Machine-learning estimates, not calculations

{"compound": "tetragonal NbRu (110) grown on tetragonal mercuric iodide (001)", "method": "ML-estimated r²SCAN+rVV10", "remark": "this method failed a lab check: work of separation", "work of separation [J m-2]": 1.71}
{"compound": "tetragonal Zr₃Si (100) grown on titanium dioxide (112) (I4₁/amd)", "method": "ML-estimated r²SCAN+rVV10", "remark": "this method failed a lab check: work of separation", "work of separation [J m-2]": 2.27}
{"compound": "cubic LaZn (100) grown on orthorhombic CaTi₂O₄ (010)", "method": "ML-estimated r²SCAN+rVV10", "work of separation [J m-2]": 2.02}
{"compound": "tetragonal Zr₃Te (100) grown on cubic lithium hydride (100)", "method": "ML-estimated r²SCAN+rVV10", "remark": "this method failed a lab check: work of separation", "work of separation [J m-2]": 0.82}
{"compound": "cubic copper disulfide (110) grown on hexagonal vanadium diboride (101̄1)", "method": "ML-estimated r²SCAN+rVV10", "work of separation [J m-2]": 1.96}
{"compound": "hexagonal cobalt (0001) grown on tetragonal bismuth oxybromide (001)", "method": "ML-estimated r²SCAN+rVV10", "remark": "this method failed a lab check: work of separation", "work of separation [J m-2]": 0.37}
{"compound": "Im-3m K(111) on P63/mmc Ta2GaC(0001)", "method": "ML-estimated r²SCAN+rVV10", "work of separation [J m-2]": 1.06}
{"compound": "gold (001) deposited on Re-terminated rhenium diboride (0001)", "method": "ML-estimated r²SCAN+rVV10", "remark": "this method has passed no lab check, and failed one on pairs that react", "work of separation [J m-2]": 3.59}
{"compound": "hexagonal aluminum diboride (0001) grown on trigonal silver subfluoride (011̄1)", "method": "ML-estimated r²SCAN+rVV10", "work of separation [J m-2]": 2.31}
{"compound": "titanium (0001) deposited on magnesium oxide (110)", "method": "ML-estimated r²SCAN+rVV10", "remark": "this method failed a lab check: a work of adhesion's change between two substrates", "work of separation [J m-2]": 2.77}
{"compound": "Fm-3m TiN(100) on R-3m B6O(10-11)", "method": "ML-estimated r²SCAN+rVV10", "remark": "this method failed a lab check: work of separation", "work of separation [J m-2]": 2.17}
{"compound": "monoclinic Ni₃Sn₄ (001) grown on tetragonal yttrium disilicide (001)", "method": "ML-estimated r²SCAN+rVV10", "work of separation [J m-2]": 2.27}
{"compound": "hexagonal strontium (101̄0) grown on orthorhombic zirconium monogermanide (010)", "method": "ML-estimated r²SCAN+rVV10", "work of separation [J m-2]": 1.71}
{"compound": "cubic tantalum carbide (100) grown on orthorhombic molybdenum diphosphide (021)", "method": "ML-estimated r²SCAN+rVV10", "work of separation [J m-2]": 1.44}
{"compound": "orthorhombic molybdenum diphosphide (010) grown on hexagonal beryllium oxide (101̄0)", "method": "ML-estimated r²SCAN+rVV10", "remark": "this method failed a lab check: work of separation", "work of separation [J m-2]": 0.33}
{"compound": "cubic YPo (100) grown on tungsten (100) (Im3̄m)", "method": "ML-estimated r²SCAN+rVV10", "work of separation [J m-2]": 2.55}
{"compound": "orthorhombic Ti₃B₄ (001) grown on orthorhombic zirconium disilicide (001)", "method": "ML-estimated r²SCAN+rVV10", "work of separation [J m-2]": 3.19}
{"compound": "monoclinic Cu₆Sn₅ (100) grown on tetragonal Hf₃Ge₂ (110)", "method": "ML-estimated r²SCAN+rVV10", "work of separation [J m-2]": 2.96}
{"compound": "cubic vanadium (110) grown on tetragonal strontium peroxide (001)", "method": "ML-estimated r²SCAN+rVV10", "remark": "this method failed a lab check: work of separation", "work of separation [J m-2]": 6.89}
{"compound": "cubic cesium auride (110) grown on orthorhombic gadolinium aluminate (100)", "method": "ML-estimated r²SCAN+rVV10", "work of separation [J m-2]": 0.44}
{"compound": "cubic TiIr₃ (100) grown on orthorhombic Bi₂Al₄O₉ (010)", "method": "ML-estimated r²SCAN+rVV10", "remark": "this method failed a lab check: work of separation", "work of separation [J m-2]": 1.29}
{"compound": "orthorhombic lanthanum chromite (110) grown on trigonal Ge₂As₂Te₅ (0001)", "method": "ML-estimated r²SCAN+rVV10", "work of separation [J m-2]": 0.39}
{"compound": "Pm-3m BaMoO3(100) on F-43m GaN(100)", "method": "ML-estimated r²SCAN+rVV10", "remark": "this method failed a lab check: work of separation", "work of separation [J m-2]": 3.05}
{"compound": "P63/mmc Os(10-10) on P4/mbm YB4(100)", "method": "ML-estimated r²SCAN+rVV10", "work of separation [J m-2]": 3.29}
{"compound": "I-42d CuAlSe2(110) on Pnma SrHfO3(001)", "method": "ML-estimated r²SCAN+rVV10", "work of separation [J m-2]": 1.61}
{"compound": "monoclinic zirconia (110) grown on rhombohedral RbHoSe₂ (0001)", "method": "ML-estimated r²SCAN+rVV10", "work of separation [J m-2]": 0.28}
{"compound": "tetragonal Ba₂ZrS₄ (001) grown on cubic bismuth silicon oxide (100)", "method": "ML-estimated r²SCAN+rVV10", "work of separation [J m-2]": 0.73}
{"compound": "tetragonal indium (001) grown on rhombohedral indium fluoride (112̄0)", "method": "ML-estimated r²SCAN+rVV10", "remark": "this method failed a lab check: work of separation", "work of separation [J m-2]": 0.6}
{"compound": "Pm-3m CsAu(110) on Pnma Sr3SiO(100)", "method": "ML-estimated r²SCAN+rVV10", "work of separation [J m-2]": 0.67}
{"compound": "tetragonal hafnium oxide (101) grown on hexagonal CaAgP (101̄0)", "method": "ML-estimated r²SCAN+rVV10", "work of separation [J m-2]": 1.15}
{"compound": "I-42d ZnSnP2(100) on F-43m ZnS(110)", "method": "ML-estimated r²SCAN+rVV10", "work of separation [J m-2]": 0.46}
{"compound": "cubic HfRu (111) grown on hexagonal scandium diboride (0001)", "method": "ML-estimated r²SCAN+rVV10", "work of separation [J m-2]": 5.43}